Surrogate-model predictions

Within ML-r²SCAN+rVV10, tetragonal Nb$_{3}$Si(110) on top of hexagonal pentatitanium trisilicide (10-10) is found to have an interfacial work of separation of 4.7 J m⁻².